README: all listed values are machine-learned estimates of what the stated method would give and should not be cited as calculations or measurements. Some random noise has been added.

This section concerns Ru at an interstitial site in the interfacial region of HfGe (FeB type)/Si(001) (remark: an idealized interface), whose segregation energy (final minus initial energy as the dopant leaves the semiconductor interior for the best interface site) in estimated r2SCAN is about -2.0 eV.
In the case of the Ru-on-Si substitution and Cu substituting for Hf on neighbouring sites in HfSiO4 (I41/amd), the neutral-state binding energy from estimated HSE06 is 2.2 eV.
The short answer is that the estimated HSE06 binding energy (neutral pair relative to its separate neutral parts, positive if bound) for the Cr adatom directly beside Sn occupying one W site in monolayer WSe2 is 3.13 eV.
Question: For 3C-SiC with a single Mo interstitial sitting right next to an extra Cu atom between lattice sites, what is the pair binding energy (energy of the isolated neutral defects minus that of the neutral pair) in estimated HSE06? Answer: about 1.2 eV.
The table lists the estimated r2SCAN segregation energy per atom (most stable interface position minus a position inside the semiconductor) for the B_i defect at the plane of contact between ZrOs and Si(001) (remark: an idealized interface) as -3.3 eV.
The binding energy (neutral pair relative to its separate neutral parts, positive if bound) that estimated HSE06 assigns to C at an interstitial site immediately neighbouring substitutional Ni on the W site in WS2 (P63/mmc) is 1.78 eV.
This section concerns the interface between Bi(0001) and A-type sesquioxide-type La2O3(0001) containing 10.0 atoms of H per square nanometre (remark: not checked against measurements), whose separation energy per unit area (after relaxation, impurity kept on the side that minimizes the energy) in estimated r2SCAN is 0.08 J/m2.
In this work, the relaxed film-substrate work of separation for Nb2C(0001) (anti-CdI2 structure) coated with W(110), with F at a dose of 7.1e14 cm^-2 at the boundary (remark: not checked against measurements) at the estimated r2SCAN level is about 1.2 J/m2.
